Estimated by a model fitted to DFT

| crystal | symmetry | case | method | remark | result |
|---|---|---|---|---|---|
| monoclinic HfO2 | P21/c | In on Hf's site next to Mo on Hf's site | ML-estimated HSE06 hybrid DFT | shallow levels aren't counted | trap level Et − Ev (0/-1) 3.5 eV |
| InGaZnO4 | P2/m | defect pair of a missing oxygen atom and substitutional tantalum on the zinc site, alloy in an ordered configuration | ML-predicted HSE06 hybrid DFT | shallow levels aren't counted | trap level Et − Ev (+5/+3) 1.72 eV |
| monoclinic ZrO2 | - | defect pair of substitutional tungsten on the zirconium site and substitutional lanthanum on the zirconium site | ML-HSE06 hybrid DFT | shallow levels aren't counted | trap level Et − Ev (-1/-2) 4.96 eV |
| diamond cubic Si | Fd-3m | defect pair of gallium on a lattice site and boron on a lattice site | ML-estimated HSE06 hybrid DFT | shallow levels aren't counted | trap level Et − Ev (-1/-2) 0.44 eV |
| beta-Ga2O3 | C2/m | Sc on Ga's site next to interstitial Ga | ML-estimated HSE06 hybrid DFT | shallow levels aren't counted | trap level Et − Ev (+3/+1) 3.64 eV |
| zinc-blende GaAs | F-43m | defect pair of the fluorine interstitial and substitutional copper on the gallium site | surrogate HSE06 hybrid DFT | shallow levels aren't counted | trap level Et − Ev (-1/-2) 0.78 eV |
| α-GaN | - | defect pair of substitutional titanium on the gallium site and substitutional silicon on the gallium site | surrogate HSE06 hybrid DFT | shallow levels aren't counted | trap level Et − Ev (+2/+1) 2.35 eV |
| Si2N2O | Cmc21 | As on N's site next to Si on O's site | ML-HSE06 hybrid DFT | shallow levels aren't counted | trap level Et − Ev (+2/+1) 1.4 eV |
| HfSiO4 | I41/amd | As on O's site next to W on Hf's site | surrogate HSE06 hybrid DFT | shallow levels aren't counted | trap level Et − Ev (0/-1) 4.29 eV |
| HfZrO4 | Pc | defect pair of a missing zirconium atom and substitutional strontium on the hafnium site, alloy in an ordered configuration | ML-estimated HSE06 hybrid DFT | shallow levels aren't counted | trap level Et − Ev (0/-2) 1.47 eV |
| zinc-blende InP | F-43m | defect pair of substitutional niobium on the indium site and substitutional aluminum on the indium site | surrogate HSE06 hybrid DFT | shallow levels aren't counted | trap level Et − Ev (+1/0) 1.02 eV |
| tetragonal SrTiO3 | - | defect pair of substitutional molybdenum on the titanium site and substitutional aluminum on the strontium site | ML-estimated HSE06 hybrid DFT | shallow levels aren't counted | trap level Et − Ev (+1/0) 3.36 eV |
| bixbyite In2O3 | - | defect pair of a missing oxygen atom and substitutional beryllium on the indium site | ML-predicted HSE06 hybrid DFT | shallow levels aren't counted | trap level Et − Ev (+2/+1) 0.52 eV |
| cuprite Cu2O | - | defect pair of substitutional sulfur on the oxygen site and substitutional nitrogen on the oxygen site | ML-predicted HSE06 hybrid DFT | shallow levels aren't counted | trap level Et − Ev (+1/0) 0.4 eV |
| CuAu-I ordered InGaAs2 | - | defect pair of substitutional tungsten on the indium site and substitutional phosphorus on the gallium site, alloy in an ordered configuration | ML-HSE06 hybrid DFT | shallow levels aren't counted | trap level Et − Ev (+3/+2) 0.15 eV |
| rock-salt MgO | - | defect pair of substitutional phosphorus on the oxygen site and substitutional aluminum on the magnesium site | estimated HSE06 hybrid DFT | shallow levels aren't counted | trap level Et − Ev (+2/+1) 1.74 eV |
| cubic BAs | F-43m | In on B's site next to a vacancy of B | estimated HSE06 hybrid DFT | shallow levels aren't counted | trap level Et − Ev (0/-1) 0.67 eV |
| rhombohedral perovskite LaAlO3 | - | defect pair of substitutional phosphorus on the lanthanum site and substitutional silver on the lanthanum site | ML-predicted HSE06 hybrid DFT | shallow levels aren't counted | trap level Et − Ev (+2/+1) 0.62 eV |
| theta-Al2O3 | C2/m | Si on O's site next to interstitial Li | ML-predicted HSE06 hybrid DFT | shallow levels aren't counted | trap level Et − Ev (+5/+3) 1.51 eV |
| 4H-SiC | - | defect pair of the manganese interstitial and substitutional vanadium on the silicon site | estimated HSE06 hybrid DFT | shallow levels aren't counted | trap level Et − Ev (0/-1) 2.62 eV |
| zinc-blende SiGe | - | defect pair of the nitrogen interstitial and the lithium interstitial, alloy in an ordered configuration | ML-estimated HSE06 hybrid DFT | shallow levels aren't counted | trap level Et − Ev (+1/0) 0.05 eV |
| rutile GeO2 | P42/mnm | vacancy of O next to interstitial Co | ML-HSE06 hybrid DFT | shallow levels aren't counted | trap level Et − Ev (+4/+3) 1.26 eV |
| alpha-quartz SiO2 | - | defect pair of substitutional zirconium on the silicon site and substitutional cadmium on the silicon site | ML-predicted HSE06 hybrid DFT | shallow levels aren't counted | trap level Et − Ev (+1/0) 0.28 eV |
| C | Fd-3m | defect pair of the manganese interstitial and the chlorine interstitial | surrogate HSE06 hybrid DFT | shallow levels aren't counted | trap level Et − Ev (+1/0) 3.56 eV |